Crystal & Symmetry & Method & m$_{dh}$* [mₑ] \\
\hline
C$_{20}$H$_{20}$F$_4$N$_8$O$_{10}$ & P-1, triclinic & ML-r2SCAN+rVV10 & 10.5 \\